a-Al$_{2}$O$_{3}$–Cd$_{3}$Lu interface, with 4.5 interfacial O atoms per nm²; ML-DFT-r2SCAN (remark: a learned potential made the glass); unrelaxed work of separation: 3.27 J/m²
crystalline HfC on amorphous HfSiO4 with 4.5 O/nm² between them; ML-DFT-r2SCAN (remark: a learned potential made the glass); unrelaxed work of separation: 2.23 J/m²
a-SiO$_{2}$–Sc$_{3}$Pt interface; ML-DFT-r2SCAN (remark: a learned potential made the glass); unrelaxed work of separation: 3.17 J/m²
a-SiO$_{2}$–Pb$_{3}$Ni interface; ML-DFT-r2SCAN (remark: a learned potential made the glass); unrelaxed work of separation: 0.04 J/m²
a-ZrO$_{2}$–Cd$_{3}$Os interface; ML-DFT-r2SCAN (remark: a learned potential made the glass); unrelaxed work of separation: 0.62 J/m²
a-HfO$_{2}$–SbCd interface; ML-DFT-r2SCAN (remark: a learned potential made the glass); unrelaxed work of separation: 0.59 J/m²
a-Al$_{2}$O$_{3}$–crystalline ScN interface, with 7 interfacial O atoms per nm²; ML-DFT-r2SCAN (remark: a learned potential made the glass); unrelaxed work of separation: 3.13 J/m²
a-ZrO$_{2}$–largely disordered BeTi interface; ML-DFT-r2SCAN (remark: a learned potential made the glass); unrelaxed work of separation: 4.56 J/m²
a-SiO$_{2}$–HfSi interface; ML-DFT-r2SCAN (remark: a learned potential made the glass); unrelaxed work of separation: 1.39 J/m²
a-ZrO$_{2}$–Pt$_{3}$W interface; ML-DFT-r2SCAN (remark: a learned potential made the glass); unrelaxed work of separation: 1.92 J/m²
crystalline Mo3AlN4 on amorphous HfO2; ML-DFT-r2SCAN (remark: a learned potential made the glass); unrelaxed work of separation: 2.44 J/m²
crystalline Zr3Ti on amorphous Al2O3; ML-DFT-r2SCAN (remark: a learned potential made the glass); unrelaxed work of separation: 4.11 J/m²